Estimates from a network trained on simulations for possibly hypothetical materials.

amorphous Zr0.8Al0.2O1.38N0.35 on GaN | ML-r²SCAN with hybrid band edges (remark: a learned potential made the glass; this method failed a lab check) | electron tunneling barrier 1.0 eV
a-Ca2Nd2O5 on a ML MoTe2 substrate | ML-r²SCAN with hybrid band edges (remark: a learned potential made the glass; this method failed a lab check; 4f levels left out) | electron tunneling barrier 2.8 eV